Surrogate-model predictions

crystal & theory & work of separation per unit area [J m-2] \\
\hline
film of Na (111) (Im3̄m) on Pd₂B (101) (Pnnm) & ML-estimated r2SCAN+rVV10 & 1.82 \\